Machine-learning estimates for materials that may not exist.

At the ML-DFT (r2SCAN) level, Ba2Y3Mg12Ti6Cu2 (Pnma, no. 62) shows a C11 of 81 GPa. At the ML-DFT (r2SCAN) level, Mg2TiNi4 (Cmmm, no. 65) shows a total density of states (TDOS) at EF of 0.561 per eV per atom. According to ML-DFT (r2SCAN), Zr2InCoGe4Mo2 (P1, no. 1) has an E-modulus of 207 GPa. According to ML-r2SCAN+rVV10 shifted to the HSE06 gap, K3Y2LuS6 (C2/m, no. 12) has a V-number of 16.7.